Surrogate-model predictions

Crystal, Theory, Remark, Work of separation per unit area [J/m²]
TaSe3 (10-2) [P2_1/m]/BaTe2 (112) [I4/mcm], surrogate r²SCAN+rVV10, this method failed a lab check: work of separation, 0.4
Hf3Si2 (100) [P4/mbm]/HfO2 (100) [P4_2/nmc], surrogate r²SCAN+rVV10, this method failed a lab check: work of separation, 2.1